# Approximate values from a learned model for known or invented materials (not simulated directly)

## rhombohedral Bi2Te2Se [R-3m], H(i) defect, in the growth regime where the defect forms most readily
ML-r2SCAN+rVV10 with HSE06 band edges results
remark: further charges may be stable
formation energy with Fermi level in mid gap: 1.51 eV

## scheelite-type silver perrhenate, (101)-oriented surface
ML-r²SCAN results
ionization energy: 6.84 eV